Properties predicted by machine learning (not calculations)

Task: estimate the ML-HSE06 hybrid DFT result for AcMg2NbN4 (Pmn21).
Answer: predicted band gap 3.40 eV

Q: What does ML-r2SCAN meta-GGA give for Hg3Tl3S (P2_1/m)?
A: The plasma frequency is 2.98 eV.